ML-r2SCAN+rVV10 predicts that RuSrF₆ (space group P1̄, no. 2) has a predicted band gap of 0.61 eV.
ML-r2SCAN+U predicts that MgTi<sub>3</sub>Ni<sub>4</sub>Pt<sub>2</sub>O<sub>15</sub> (space group #123) has a rigidity modulus of 77 GPa.